These calculated values have been blurred a little, so none is exact.

With exchange and correlation described by approximate r2SCAN+rVV10, the ideal work of separation (unrelaxed) for the TaSe2–1L ZrS3 interface is 0.1 J m-2.
When monolayer Sb2Te3 on Co(0001) is treated with approximate r2SCAN+rVV10, the ideal work of separation (unrelaxed) is 1.46 J m-2.
If you need the work of separation W_sep without relaxation for crystalline Ni on a-Al2O3 (remark: a learned potential made the glass), approximate DFT (r2SCAN) gives 2.04 J m-2.
At the approximate r2SCAN+rVV10 level, the ideal work of separation (unrelaxed) for monolayer TiS3 on Au(110) is about 1.13 J m-2.
The approximate DFT (r2SCAN) number for the work of separation W_sep without relaxation of crystalline PtW on amorphous Al2O3 with 4.5 O/nm² between them (remark: a learned potential made the glass) is 1.83 J m-2.
Density functional theory with approximate r2SCAN+rVV10 puts the ideal work of separation (unrelaxed) for the Cr(110)–1L InSe interface (remark: the sheet didn't stay whole) at 4.08 J m-2.
In this work, the ideal work of separation (unrelaxed) for the Os(0001)–1L InSe interface (remark: the sheet didn't stay whole) at the approximate r2SCAN+rVV10 level is 2.86 J m-2.
What does approximate DFT (r2SCAN) give for the work of separation W_sep without relaxation of crystalline Ru3Rh on a-ZrO2, with 2 O/nm² at the interface (remark: a learned potential made the glass)? about 1.74 J m-2.
